V3Li2Sr2P3O18 [P-1] / ML-r2SCAN+rVV10 / predicted band gap 2.60 eV
Tc3Zn3TaZrO3F21 [I-42m] / ML-r2SCAN / predicted band gap 2.06 eV